crystal, space group, system, theory, result
AlHfTiC, P-62m, -, ML-DFT-r2SCAN, P-wave velocity V_P 6.5 km/s
ZrLiRbTe3, C2/c, -, ML-r2SCAN+rVV10, cohesive energy E_c including the spin-orbit interaction 3.7 eV per atom
In2Mg6Ca, P4/mmm, -, ML-DFT-r2SCAN, real permittivity ε′ at 633 nm -22
Mg2H3Br, P2_1, at 300 K, ML-DFT-r2SCAN, κ_ph 2.5 W m-1 K-1
Sc5NiGa2, Pbam, -, ML-DFT-r2SCAN, smallest principal Drude plasma energy ħω_p 1.7 eV
Y2Pd, C2/m, -, ML-DFT-r2SCAN, C66 31 GPa
InZn2AgS4, I-4, -, ML-DD-r2SCANH with spin-orbit coupling, offset of the lowest direct gap above the band gap computed with DD-r²SCANH 0.00 eV
Bi7In6Y20CaRb2, Pm, -, ML-r2SCAN+rVV10, √⟨v_F²⟩ 2.1 ×10⁵ m/s